Predictions of a model fitted to DFT (not simulated directly).

Calculations on the point defect V_O in Y₃ScO₆ [Cmc2₁] with ML-HSE06 (remark: further charges may be stable) yield an ε(0/-) − Ev of 5.01 eV. Calculations on the point defect V_Sn in Pd₂SnS₁₂ [P1] with ML-r2SCAN+rVV10 with HSE06 band edges (remark: further charges may be stable) yield an ε(0/-) − Ev of 0.85 eV. With ML-HSE06, we obtain for the point defect S_Zr in Cu₂ZrTeS₂ [C2/m] (remark: further charges may be stable) an ε(0/-) − Ev of 0.38 eV. Calculations on the point defect V_Al in LiIn₃AlSnSb₃ [Cm] with ML-r2SCAN with HSE06 band edges (remark: further charges may be stable) yield an ε(0/-) − Ev of 0.07 eV. With ML-r2SCAN with HSE06 band edges, we obtain for the point defect Ni_Ga in Ga₂Se₃ [P6₁] (remark: further charges may be stable) an ε(0/-) − Ev of 0.64 eV. Calculations on Mg on In's site in Cu2InBSe4 [I-4] with ML-DD-RSH-CAM (remark: further charges may be stable) yield an ε(0/-) − Ev of 0.18 eV. Calculations on the point defect Sc_Sr in SrScInBr₆ [P3̄1c] with ML-r2SCAN+rVV10 with HSE06 band edges (remark: further charges may be stable) yield an ε(0/-) − Ev of 2.47 eV. Calculations on the point defect Zn_Na in NaZnPO₄ [P2₁/c] with ML-r2SCAN with HSE06 band edges (remark: further charges may be stable) yield an ε(0/-) − Ev of 5.00 eV. Calculations on the point defect Cr_K in KCr₃Te₃ [P6₃/m] with ML-DD-RSH-CAM (remark: further charges may be stable) yield an ε(0/-) − Ev of 1.41 eV. Calculations on Ga on Sn's site in Ca2SnO4 [Pbam] with ML-r2SCAN with HSE06 band edges (remark: further charges may be stable) yield an ε(0/-) − Ev of 1.37 eV. With ML-r2SCAN with HSE06 band edges, we obtain for the point defect Al_Si in cuspidine (Ca₄Si₂O₇F₂) (remark: further charges may be stable) an ε(0/-) − Ev of 1.49 eV. Calculations on C on P's site in P [P-1] with ML-HSE06 (remark: further charges may be stable) yield an ε(0/-) − Ev of 1.00 eV. With ML-r2SCAN with HSE06 band edges, we obtain for the point defect Sn_Ba in Ba₂ZnO₂Cl₂ [Cmce] (remark: further charges may be stable) an ε(0/-) − Ev of 3.54 eV. Calculations on the point defect Zn_C in LiBC [R3m] with ML-r2SCAN with HSE06 band edges (remark: further charges may be stable) yield an ε(0/-) − Ev of 1.08 eV. With ML-HSE06, we obtain for B on Si's site in B4SiO8 [C2/m] (remark: further charges may be stable) an ε(0/-) − Ev of 1.58 eV. With ML-HSE06, we obtain for the point defect Tl_S in Tl₄Nb₂S₁₁ [C2] (remark: further charges may be stable) an ε(0/-) − Ev of 1.33 eV.